These calculated values have been blurred a little, so none is exact.

Approximate HSE06 puts the E_b (positive if bound) for neutral pair from neutral constituents for the complex formed by an Al vacancy and Mg replacing Al (VAl–MgAl) in theta-Al2O3 (C2/m) (remark: Mg_Al–v_Al can rearrange into a lower defect) at about -0.02 eV.
For a system consisting of C on Al's site next to a vacancy of Al in α-Al2O3 (R-3c) (remark: v_Al can rearrange into a lower defect), the approximate r2SCAN E_b (positive if bound) for (C(Al)–V(Al)) (q = 0) formed from C(Al) (q = +1) + V(Al) (q = -1) is about 1.79 eV.
The ΔE_seg (deepest site) for Al alloyed with vanadium (T = 850 K), according to approximate r2SCAN, is about -0.58 eV.
As for Sn substituting for Ga or In at the In0.5Ga0.5As/InP(001) interface (0.72×10¹⁴ atoms/cm²), the segregation energy from bulk In0.5Ga0.5As with approximate r2SCAN comes out at about 0.07 eV.
In approximate HSE06, the energy barrier for three-dimensional migration associated with As interstitial migration in wurtzite BeO (P6_3mc, -1 charge state) is about 0.6 eV.
The entry for monolayer GaS stacked on monolayer WSSe (remark: this method failed a lab check: barrier for holes) records the approximate r²SCAN+rVV10 with HSE06 band edges valence band offset ΔE_v (positive if lower in GaS) as 1.57 eV.
Going by approximate HSE06, the E_b (positive if bound) for neutral pair from neutral constituents for the complex formed by an Al vacancy and Ga replacing Al (VAl–GaAl) in w-AlN (remark: Ga_Al–v_Al can rearrange into a lower defect; v_Al can rearrange into a lower defect) should be 0.2 eV.
Next is an In0.375Al0.625As0.25P0.75/GaAs heterostructure, (001) orientation, at the in-plane lattice constant of GaAs, where approximate HSE06 + SOC puts the conduction band offset ΔE_c (positive if lower in In0.375Al0.625As0.25P0.75) at -0.2 eV.
At the approximate HSE06 level, the segregation energy from bulk In0.25Ga0.75N for Mg substituting for Ga or In at the In0.25Ga0.75N/GaN(0001) interface (2.85×10¹⁴ atoms/cm²) is about -0.04 eV.
